Zr3ScW4N8 (13-1) surface in Pm by ML-r²SCAN -> surface energy per unit area 2.05 J/m^2
ZnSnTeAs (10-11) surface in R3m by ML-r²SCAN+rVV10 -> surface energy per unit area 0.48 J/m^2
Y2Pt3Mg5 (021) surface in Cmc2_1 by ML-r²SCAN -> surface energy per unit area 1.12 J/m^2
ScFePt2W6O24 (11-1) surface in Cm by ML-r²SCAN -> surface energy per unit area 0.64 J/m^2
La2Hf9Zr6Ga3Ni16 (11-20) surface in P-3m1 by ML-r²SCAN -> surface energy per unit area 1.87 J/m^2
ScWC2 (0001) surface in P6_3/mmc by ML-r²SCAN -> surface energy per unit area 3.00 J/m^2
Ho3CoO6 (010) surface in Cmc2_1 by ML-r²SCAN+U -> surface energy per unit area 1.35 J/m^2
LiSr2TlO in P4/mmm, (210) surface by ML-r²SCAN -> surface energy per unit area 0.66 J/m^2